Estimates, from a fitted model

# ML-estimated band gap energy [eV]; ML-estimated Hill shear modulus [gigapascals]; ML-estimated bulk modulus K [GPa]
AgPTe is 0.8 16.3 41.5
RbNbTi₂O₇ is 3.4 52 100
K₂SrSiS₄ is 4.2 14.0 27.6
Gd₅AlS₉ is 2.7 34.4 78
K₀.₉Cd₀.₁TaO₃ is 3.6 111 178
Li₃Gd₃As₂S₉ is 2.3 24.9 49.7
CsIr(SO4)2 is 2.9 22.4 34.0
Pb₀.₅₄Sn₀.₂Se₀.₈Te₀.₄₆ is 0.49 14.5 32.4
C4P3Pd3O12 is 3.1 12.5 22.5
Sb₄H₆C₃I₆ is 1.5 6.5 11.4
Sr₂PCl is 2.2 22.9 35.6
Ba₂LaInSe₅ [Cmc2₁] is 2.3 21.6 42.5
Pd₂Bi₆S₁₉Pb₃ is 0.8 19.1 37.9
Mg0.85Ti1.15N2 is 2.2 126 184
K₀.₀₄Ag₀.₉₆O₂ is 1.1 27.5 64
Mn₀.₉Ca₀.₁Rh₂O₄ [Fd3̄m] is 1.9 53 190
RbSnP [P4/nmm] is 1.0 17.0 30.5
Tm0.5Dy1.5O3 is 5.0 67 149
NiO3 [P21/m] is 1.2 56 79
K3La0.99Ce0.01As2O8 is 5.4 26.7 53
AsSiPd is 0.8 52 112
Ti₂AsS₂F₁₀ is 3.0 12.6 19.3
Ir₀.₃Cr₀.₇O₂ is 0.47 100 254
SnGa2O3F2 is 3.6 40.3 69
Na₃B₆Cl₀.₈I₀.₂O₁₀ is 6.3 34.1 60
Hf₀.₉₉Fe₀.₀₁Se₂ is 1.2 23.8 36.1
Lu3Ag9Te9Rh2S3 is 0.46 16.5 51
NaAlN₁₄ is 5.0 9.6 17.7
Na₆SiGeSe₇ is 2.5 10.9 24.4
Al₂CuS₄ is 1.5 32.5 87
Y₂Os₄O₁₁ is 0.04 70 184
Ga6PbO10 is 4.0 53 141